# Machine-learning estimates for possibly hypothetical materials

Sr3In2(PO4)4 (P21/c, no. 14) was studied in ML-HSE06, where its electronic dipole polarizability equals 29.1 Å³ per formula unit. BaPt2BiAs (P-42m, no. 111) was studied in ML-r²SCAN, where its DOS at the Fermi level equals 0.536 per eV per atom. Within ML-HSE06, Cd2Ag4SnGeS8 (Cmc21, no. 36) is found to have an estimated smallest direct gap including spin–orbit coupling (SOC) of 1.46 eV. Mg2Al (C2/m) was studied in ML-r²SCAN, where its cohesive energy equals 2.31 eV per atom. the BaSnF6(11-20) (R-3)/NaNO3(10-11) (R-3c) interface was studied in ML-r2SCAN+rVV10, where its interface dipole potential equals 0.39 eV. Sr2PbBi2Si3O12 (P-1, no. 2) was studied in ML-r2SCAN and HSE06, where its largest ω_LO among the polar modes equals 1056 1/cm. NaBiSeCl2 (Cmcm, no. 63) was studied in ML-r²SCAN, where its vibrational free energy at 298 K equals -49 meV per atom. Cd2(SO3)(SO4) (P-1, no. 2) was studied in ML-r²SCAN, where its estimated direct band gap equals 3.81 eV. MgAuSb (F-43m, no. 216) was studied in ML-r²SCAN, where its imaginary part of the dielectric constant due to interband transitions at 3 eV equals 19.4. HoCuCa (P-62m, no. 189) was studied in ML-r²SCAN, where its elastic constant C11 equals 62 GPa. a SrFeF4(010) slab (Cmc21, no. 36) (from the bulk band edges) was studied in ML-r2SCAN+U, where its EA equals 1.89 eV. HfGaCo (Ima2, no. 46) was studied in ML-r²SCAN, where its speed of sound (transverse waves) equals 2.63 km s⁻¹.